Estimated by a model fitted to DFT

estimated r²SCAN+rVV10 predicts that strontium dialuminate (100) (C2/c)/alumina(100) (C2/m) has a work of separation per unit area of 0.8 J m⁻².
estimated r²SCAN+rVV10 gives TbHg(111) (Pm-3m)/YIr2(111) (Fd-3m) a work of separation per unit area of 4.3 J m⁻².
estimated r²SCAN+rVV10 gives I4mm BaSrTi2O6(110) [perovskite (100)] on Pa-3 FeS2(100) a work of separation per unit area of 0.8 J m⁻².
estimated r²SCAN+rVV10 gives P21/c Pb2O3(10-1) on Pnma AlO2H(100) a work of separation per unit area of 0.8 J m⁻².
estimated r²SCAN+rVV10 gives titanium aluminide (101) on a Ti-terminated lead titanate (100) substrate (remark: this method failed a lab check: a work of adhesion's change between two substrates) an interface separation energy of 2.2 J m⁻².
estimated r²SCAN+rVV10 gives P63/mmc Ti3SiC2(0001) on P6/mmm SrPd5(11-21) a work of separation per unit area of 4.4 J m⁻².
estimated r²SCAN+rVV10 predicts that Pnma LaCrO3(100) on Pm-3m SrTiO3(110) has a work of separation per unit area of 3.2 J m⁻².
estimated r²SCAN+rVV10 gives Fm-3m Ni(100) on C2/m NbAs2(10-1) a work of separation per unit area of 3 J m⁻².
estimated r²SCAN+rVV10 predicts that Ta2GaC(0001) (P6_3/mmc)/barium molybdate (101) (I4_1/a) (remark: this method failed a lab check: work of separation) has a work of separation per unit area of 1.1 J m⁻².
estimated r²SCAN+rVV10 gives Cmcm Fe3Al2Si4(010) on Im-3m Fe(110) a work of separation per unit area of 4 J m⁻².
estimated r²SCAN+rVV10 gives gold(001) on a magnesium tungstate (010) substrate (remark: this method failed a lab check: a work of adhesion's change between two substrates) an interface separation energy of 0.6 J m⁻².
estimated r²SCAN+rVV10 predicts that titanium nitride (100) (Fm-3m)/copper germanide (001) (Pmmn) has a work of separation per unit area of 1.6 J m⁻².
estimated r²SCAN+rVV10 predicts that Pt3Sn(111) on a diniobium carbide (01−11) substrate (remark: this method has passed no lab check, and failed one on pairs that react) has an interface separation energy of 3.5 J m⁻².
estimated r²SCAN+rVV10 gives I4/mmm In(101) on P63/mmc MgMoN2(10-12) (remark: this method failed a lab check: work of separation) a work of separation per unit area of 1.3 J m⁻².
estimated r²SCAN+rVV10 predicts that silver(111) (Fm-3m)/hafnium trisulfide (001) (P2_1/m) (remark: this method failed a lab check: work of separation) has a work of separation per unit area of 0.7 J m⁻².
estimated r²SCAN+rVV10 predicts that barium zinc fluoride (110) (Cmc2_1)/barium ditelluride (101) (I4/mcm) has a work of separation per unit area of 0.8 J m⁻².
estimated r²SCAN+rVV10 predicts that P6/mmm SrAg5(10-10) on I41/a BaMoO4(101) (remark: this method failed a lab check: work of separation) has a work of separation per unit area of 0.8 J m⁻².
estimated r²SCAN+rVV10 predicts that P63/mmc C(0001) on P-3m1 SrZn2P2(0001) (remark: this method failed a lab check: work of separation) has a work of separation per unit area of 0.4 J m⁻².
estimated r²SCAN+rVV10 gives palladium diselenide (001) (Pbca)/zinc selenide (110) (F-43m) a work of separation per unit area of 0.3 J m⁻².
estimated r²SCAN+rVV10 gives Cmc21 MoP2(010) on P63/mcm Nb5N6(10-12) a work of separation per unit area of 1.4 J m⁻².
estimated r²SCAN+rVV10 predicts that technetium(10-11) (P6_3/mmc)/cadmium diphosphide (100) (Pna2_1) (remark: this method failed a lab check: work of separation) has a work of separation per unit area of 3 J m⁻².
estimated r²SCAN+rVV10 predicts that Pm-3m TiRu(100) on Fm-3m Pb(100) has a work of separation per unit area of 2.8 J m⁻².
estimated r²SCAN+rVV10 predicts that iridium(100) (Fm-3m)/NdMg2(100) (Fd-3m) has a work of separation per unit area of 4.4 J m⁻².
estimated r²SCAN+rVV10 predicts that Pmmn RuB2(100) on Im-3m Ta(110) has a work of separation per unit area of 5.4 J m⁻².
estimated r²SCAN+rVV10 gives gadolinium aluminate (001) (Pnma)/zirconia(110) (Fm-3m) a work of separation per unit area of 2.4 J m⁻².
estimated r²SCAN+rVV10 predicts that HfIr3(110) (Pm-3m)/gallium arsenide (110) (F-43m) (remark: this method failed a lab check: work of separation) has a work of separation per unit area of 3.5 J m⁻².
estimated r²SCAN+rVV10 gives C2/m Pt3Si(10-1) on P63/mmc Be(0001) a work of separation per unit area of 3.3 J m⁻².
estimated r²SCAN+rVV10 predicts that Rb2HgO2(001) (I4/mmm)/BaZrN2(001) (P4/nmm) has a work of separation per unit area of 1.1 J m⁻².
estimated r²SCAN+rVV10 predicts that tantalum nitride (10-11) (P-6m2)/zirconium monotelluride (10-10) (P-6m2) has a work of separation per unit area of 2 J m⁻².
estimated r²SCAN+rVV10 predicts that P63/mcm Y5Si3(10-10) on P63/mmc Er(10-11) has a work of separation per unit area of 2.5 J m⁻².
estimated r²SCAN+rVV10 gives silver zinc tin sulfide (001) (I-42m)/yttrium scandate (100) (Pnma) a work of separation per unit area of 0.6 J m⁻².
estimated r²SCAN+rVV10 gives gallium arsenide (100) (F-43m)/zinc sulfide (10-10) (P6_3mc) a work of separation per unit area of 0.7 J m⁻².